| Crystal | Symmetry | Functional | Average interband ε₂ between 800 and 2500 nm |
|---|---|---|---|
| SrAg3Au | I4mm | ML-r²SCAN | 28.4 |
| Ca$_2$Au$_6$GaBi | P$\bar{3}$m1, No. 164 | ML-r²SCAN | 45.2 |
| CaNiC | P4/nmm, No. 129 | ML-r2SCAN+rVV10 | 24.8 |
| Mg$_3$Ir$_2$Ge$_7$ | Cmmm, No. 65 | ML-r²SCAN | 35.2 |
| HfNiPd$_4$ | Cmcm, No. 63 | ML-r²SCAN | 38.0 |
| NbAgPt | Cmcm, No. 63 | ML-r²SCAN | 35.3 |
| SrCu$_3$Ta$_2$ | P6/mmm, No. 191 | ML-r²SCAN | 31.7 |
| CuIn$_2$Se$_4$ | I$\bar{4}$2m, No. 121 | ML-r²SCAN | 3.1 |